{"formula": "chromium palladium tungsten oxide CrPd3W2O12", "sg": "Cmmm", "xc": "ML-DFT-HSE06", "ΔE_f [eV/atom]": -1.35}
{"formula": "AuCu on O-terminated diamond(110)", "xc": "ML-r²SCAN with HSE06 band edges", "remark": "this method failed a lab check", "electron injection barrier [eV]": 3.11}